Surrogate-model predictions

1. niobium monoxide (100)/aluminum diboride (101̄1) stack: ML-predicted r2SCAN+rVV10 work of separation 3.47 J/m^2